# Neural-network predictions for known or invented materials (not simulated directly)

ML-r²SCAN with hybrid band edges run on a-Nb0.8Y0.2O2.3 on top of InAs (remark: a learned potential made the glass; this method failed a lab check) finished: electron tunneling barrier = 2.24 eV